Learned estimates of DFT results for known or invented materials

formula, space group, system, method, remark, (1+/0) thermodynamic transition level above the valence band edge [eV]
MgZn7O8, "P3m1, No. 156", H interstitial, ML-r²SCAN with HSE06 band edges, further charges may be stable, 2.78
TlVO3, R-3, O vacancy, ML-r²SCAN with HSE06 band edges, further charges may be stable, 1.63
AgLa5Se8, P-42m, Se on La's site, ML-r²SCAN+rVV10 with HSE06 band edges, further charges may be stable, 0.56
CuSi2P3, "Cc, No. 9", Sr atom occupying a P lattice site, ML-r²SCAN with HSE06 band edges, further charges may be stable, 0.39
Ga2AsP, "P-4m2, No. 115", Mg atom occupying a Ga lattice site, ML-HSE06, further charges may be stable, 0.01
BeAs2, "C2/c, No. 15", Te atom occupying an As lattice site, ML-r²SCAN with HSE06 band edges, further charges may be stable, 0.89
C8H13NO3S, P21, interstitial O, ML-r²SCAN with HSE06 band edges, further charges may be stable, 0.59
InAsS4, I-4, interstitial S, ML-r²SCAN with HSE06 band edges, further charges may be stable, 0.70